Machine-learning estimates, not calculations

| formula | method | remark | ideal work of separation (W$_{sep}$) [J/m2] |
|---|---|---|---|
| hexagonal YGa$_{2}$ (11-20) on a trigonal La$_{2}$O$_{3}$ (01-11) substrate | surrogate r²SCAN+rVV10 | this method failed a lab check: work of separation | 1.4 |
| cubic BaO (100) on a rock-salt CdO (100) substrate | surrogate r²SCAN+rVV10 | - | 0.7 |